Estimated by a model fitted to DFT

Formula	Theory	Remark	Work of separation [J/m²]
I4/m Ti5Se4(110) on P-31c Ti3O(10-10)	ML-r2SCAN+rVV10	-	2.11
YZn(111) grown on antimony telluride (0001)	ML-r2SCAN+rVV10	this method failed a lab check: work of separation	2.61
CuPd(110)/nickel monosilicide (111)	ML-r2SCAN+rVV10	this method has passed no lab check, and failed one on pairs that react	3.54
boron arsenide (111)A grown on CaCd2As2(0001)	ML-r2SCAN+rVV10	-	0.49
radium fluoride (111) grown on Ge2As2Te5(0001)	ML-r2SCAN+rVV10	-	0.76
fcc cobalt(111) grown on Ni5Ge3(100)	ML-r2SCAN+rVV10	-	3.54
Hf3Ge2(110) grown on CoPt(101)	ML-r2SCAN+rVV10	-	4.01
lanthanum niobate (110) grown on bismuth niobate (110)	ML-r2SCAN+rVV10	-	1.22
Cmcm CaSO4(001) on R-3m RbHoO2(0001)	ML-r2SCAN+rVV10	-	0.24
I-42m Zr3GeO8(101) on P63mc GaN(11-20)	ML-r2SCAN+rVV10	-	1.62
cobalt monosilicide (110) grown on tetragonal zirconia(100)	ML-r2SCAN+rVV10	this method failed a lab check: work of separation	1.36
niobium monoxide (110) grown on magnesium titanate (10-14)	ML-r2SCAN+rVV10	this method failed a lab check: work of separation	1.63